A fitted model's guesses

compound & symmetry & system & theory & valence band maximum below the vacuum level [eV] \\
\hline
Ga$_{5}$Ca$_{3}$Sr$_{2}$Ba$_{5}$F$_{35}$(011) slab & P2$_{1}$/c, #14 & from the bulk band edges & ML-DFT-r2SCAN & 8.5 \\
Mo$_{7}$Ni$_{8}$O$_{26}$(0001) slab & P31m, #157 & from the bulk band edges & ML-r2SCAN+U & 6.1 \\